* orthorhombic Ga$_{6}$NiSr (Cmmm, No. 65): ML-r²SCAN elastic constant C$_{44}$ 37.5 GPa
* monoclinic Ga$_{3}$GePd$_{4}$Sr$_{2}$ (P2/m, No. 10): ML-r²SCAN elastic constant C$_{44}$ 31.6 GPa
* hexagonal Ga$_{3}$Ru$_{5}$ (P6$_{3}$/mcm, No. 193): ML-r²SCAN elastic constant C$_{44}$ 85.0 GPa
* orthorhombic Cr$_{4}$In$_{4}$Pd$_{8}$Ti$_{3}$Zr$_{3}$ (Cmmm, No. 65): ML-r²SCAN elastic constant C$_{44}$ 62.5 GPa